1. ordered ZnSn₀.₅Ge₀.₅As₂ (I4̄), Mo_As: ML-HSE06 hybrid DFT (remark: further charges may be stable) ε(+/0) − E_v 0.18 eV
2. BaSr2Ir (Cmcm), Ba migration by the vacancy mechanism, path: the easiest: ML-r²SCAN on a learned potential's paths migration barrier 0.73 eV
3. Ba6ZnGa3 (P21/m): ML-r2SCAN meta-GGA bulk elastic modulus 19.4 GPa
4. ZrAg₂Te₃ (P2₁/m): ML-HSE06 hybrid DFT estimated energy gap 0.57 eV
5. Cs₂PtC₂(101̄0)/tetragonal HfO₂(001) stack, coincidence cell 3: ML-r²SCAN+rVV10 with HSE06 band edges valence band offset (Cs₂PtC₂ relative to HfO₂) 5.83 eV
6. BaZn₃O₄ (Pmn2₁), Oᵢ: ML-r²SCAN with HSE06 band edges (remark: further charges may be stable) ε(+/0) − E_v 0.65 eV
7. Ge4TeS3 (R3m): ML-r²SCAN+rVV10 r2SCAN-BTE orientationally averaged lattice thermal conductivity at 300 K in the isotopically pure limit 2.25 W/mK
8. Hf₅Ca₂Li₂O₁₃ (P1̄): ML-r2SCAN meta-GGA r2SCAN-BTE orientationally averaged lattice thermal conductivity at 300 K in the isotopically pure limit 3.5 W/mK
9. GaP(110) covered by LaBi(100): ML-r²SCAN+rVV10 with HSE06 band edges (remark: this method failed a lab check) n-type barrier height 1.13 eV
10. AlCaNaGeO₅ (P2₁): ML-r2SCAN meta-GGA static k value 8.2
11. Mn₈Gd₇SbTe₈O₄₈ (P1): ML-r²SCAN+U shear modulus 64 GPa
12. glassy Ge-Sb-In (33 at.% Sb and 7 at.% In, balance Ge): ML-r²SCAN with HSE06's shift (remark: a learned potential made the glass; this method failed a lab check) estimated optical band gap (Tauc) 0.27 eV
13. CaGe₂/BP(001) interface: ML-r²SCAN with HSE06 band edges (remark: this method failed a lab check) n-type barrier height 0.93 eV
14. Ga₃AsSe₃ (R3m): ML-r²SCAN+rVV10 hole effective mass 0.68 m0
15. ordered Ge₀.₅Si₀.₅O₂ (P3₁21), Znᵢ: an ML model of the study of a defect (r²SCAN, against HSE06's band edges) (remark: further charges may be stable) formation energy of the defect with the Fermi level at mid-gap, under growth conditions that favour it 1.56 eV
16. glassy lanthanum titanium tin oxide (Ti/(La+Ti+Sn) = 0.41, Sn/(La+Ti+Sn) = 0.1): ML-r²SCAN+rVV10 (remark: a learned potential made the glass) elastic modulus 95 GPa